Estimates for ideal, clean interfaces

1. NaI(110) on BaB2Se6(001): ML-predicted r2SCAN+rVV10 interface separation energy 0.26 J m-2
2. Cu(110) on Cu2CdSnTe4(103): ML-predicted r2SCAN+rVV10 (remark: this method failed a lab check: work of separation) interface separation energy 1.72 J m-2
3. TiPtSn(110) on cubic C(110): ML-predicted r2SCAN+rVV10 interface separation energy 3.75 J m-2
4. In(101) on TaN(10−11) (ε-TaN structure): ML-predicted r2SCAN+rVV10 (remark: this method has passed no lab check, and failed one on pairs that react) work of interfacial separation per unit area 1.68 J m-2
5. Zr2Ni(101) on ZnO(10-10): ML-predicted r2SCAN+rVV10 (remark: this method failed a lab check: work of separation) interface separation energy 2.96 J m-2
6. SmSF(001) on tetragonal ZrO2(100): ML-predicted r2SCAN+rVV10 interface separation energy 0.67 J m-2
7. ThN(100) on CuAl2(211): ML-predicted r2SCAN+rVV10 interface separation energy 2.26 J m-2
8. Zr(0001) on MoSi2(110): ML-predicted r2SCAN+rVV10 interface separation energy 4.12 J m-2